# Machine-learning estimates for real and hypothetical materials

At the ML-DFT (r2SCAN) level, NdMg2Pd2As2 (R-3m) shows an energy of formation of -0.93 eV/atom.

According to ML-DFT (r2SCAN), MgZrTeO6 (P-31c) has a mean electron mass of 0.74 m_e.

At the ML-DFT (r2SCAN) level, NaSc(HAsO4)2 (Cc) shows a hole mass of 9.9 m_e.

According to ML-r2SCAN+rVV10, Na2HfTePb2Se4 (C2/c) has a predicted band gap of 1.08 eV.

According to ML-r2SCAN+rVV10, the Pd2SbHf2 bilayer (remark: this method failed a lab check) has a work of separation of 0.426 J/m².

According to ML-DFT (r2SCAN), a (10-14)-oriented BaCdPF surface (R-3m) has a surface energy of 0.47 J/m2.

At the ML-DFT (r2SCAN) level, Rh6ScGa2Al3O18 (P-31m) shows a bulk modulus of 219 GPa.

According to ML-r2SCAN+U, CaNi2(PO4)2 (R-3) (T = 300 K) has an isotopically pure lattice thermal conductivity of 2.27 W/(m K).